Surrogate-model predictions

Q: What does ML-r2SCAN+rVV10 give for hexagonal LaZn5(11-21) on a cubic TmN(100) substrate (remark: this method failed a lab check: work of separation)?
A: The work of separation is 1.63 J/m^2.

Q: What does ML-r2SCAN+rVV10 give for trigonal Ag2F(01-11) on an orthorhombic CoGe2(110) substrate?
A: The work of separation is 1.53 J/m^2.

Q: What does ML-r2SCAN+rVV10 give for hexagonal Na3P(0001) on a rhombohedral Bi2Se3(0001) substrate?
A: The work of separation is 0.48 J/m^2.

Task: estimate the ML-r2SCAN+rVV10 result for I41md NbP(001) on Pm-3m AuZn(100).
Answer: work of separation 3.35 J/m^2

Task: estimate the ML-r2SCAN+rVV10 result for Pnma NiSi(001) on I41md TaAs(001).
Answer: work of separation 3.95 J/m^2

Q: What does ML-r2SCAN+rVV10 give for tetragonal RuO2(100) on a cubic YB12(110) substrate?
A: The work of separation is 4.32 J/m^2.

Task: estimate the ML-r2SCAN+rVV10 result for La(001) on S-terminated Ti2SC(0001) (remark: this method has passed no lab check, and failed one on pairs that react).
Answer: work of separation 2.78 J/m^2

Task: estimate the ML-r2SCAN+rVV10 result for trigonal MgBr2(0001) on an orthorhombic La3TaO7(110) substrate.
Answer: work of separation 0.29 J/m^2